# Output of a DFT surrogate

[ML-r²SCAN] monoclinic CoAu2Te5 in Pm, (001) facet: specific surface energy = 0.19 J m-2
[ML-r²SCAN] Ti2RuZn in P4/mmm, (100) surface: vacuum work function = 3.69 eV
[ML-r²SCAN+rVV10] TmBiTe3 in P2: shear modulus G = 16.8 GPa
[ML-HSE06 + SOC] In0.5Al0.5As0.5625Sb0.4375–In0.3125Al0.3125Ga0.375As0.125P0.875 heterointerface, (001) orientation, at the in-plane lattice constant of GaSb (remark: this method failed a lab check): valence-band edge of In0.5Al0.5As0.5625Sb0.4375 above that of In0.3125Al0.3125Ga0.375As0.125P0.875 = 0.17 eV
[ML-HSE] melt-quenched amorphous Se46Ge24Si21As9 (remark: a learned potential made the glass): predicted gap without tail states = 2.01 eV
[ML-r²SCAN] tetragonal SrCaAl4O8 in P4/nmm: effective mass of a hole (m*_h) = 2.96 mₑ
[ML-r²SCAN] monoclinic SrSc7RuF27 in P2_1 (remark: without LO-TO splitting): ω_max(Γ) = 657 cm⁻¹
[ML-r²SCAN+rVV10] amorphous Al61Mg32B7 oxide (remark: a learned potential made the glass): Young's modulus = 132 GPa
[ML-r²SCAN+rVV10] GaP(110) on top of CeO2(111) (remark: this method failed a lab check): interfacial work of separation = 1.27 J m-2
[ML-r²SCAN+D4] tetragonal La2SnSe in I4_1/amd: shear modulus G = 32.5 GPa
[ML-r²SCAN+rVV10] monoclinic CdSb2Se4 in C2/m: effective mass of a hole (m*_h) = 0.60 mₑ
[ML-r²SCAN] tetragonal Nb2O5 in I4/mmm: conduction-band effective mass = 0.52 mₑ
[ML-r²SCAN] monoclinic Sb4P3O16Se in Cm: shear modulus G = 25.8 GPa
[ML-r²SCAN+rVV10] amorphous Mo83Zr9Ti8 oxide (remark: a learned potential made the glass): formation energy = -2.43 eV atom⁻¹
[ML-GGA-PBEsol] hexagonal ZrTi6Sn6 in P6/mmm, (11-21) facet: specific surface energy = 1.55 J m-2
[ML-r²SCAN+rVV10] melt-quenched amorphous Ga2O3-SnO2 (molar ratio 48.1:51.9) (remark: a learned potential made the glass): Young's modulus = 129 GPa
[ML-r²SCAN] tetragonal Sc3Al3ZnIr2Pt2 in P4/mmm: predicted band gap = 0.00 eV
[ML-r²SCAN] orthorhombic Nb3Rh11Cu4 in Cmmm: Drude plasma frequency = 3.63 eV
[ML-HSE] monoclinic Ca16La31ScO64 in Cm: predicted band gap = 4.90 eV
[ML-r²SCAN+rVV10 with HSE06 band edges] monolayer BiOBr on 1T-TaSe2 (remark: this method failed a lab check): Schottky barrier Φ_n = 0.17 eV
[ML-r²SCAN+D3] melt-quenched amorphous Se86Si7Ge4As3 (remark: a learned potential made the glass): formation energy = -0.06 eV atom⁻¹
[ML-r²SCAN, quasi-harmonic to first order] rhombohedral Rb4RuIn2 in R-3m: r2SCAN-calculated average linear thermal expansivity at T = 300 K = 29.9 10⁻⁶/K
[ML-HSE06 + SOC] Ge/Si0.28125Ge0.71875 on GaAs(110) (remark: this method failed a lab check): conduction-band edge of Si0.28125Ge0.71875 above that of Ge = -0.03 eV
[ML-r²SCAN+rVV10 with HSE06 band edges] monolayer MoSSe (Se side down) on ZrSiTe (remark: this method failed a lab check): Schottky barrier Φ_n = 1.32 eV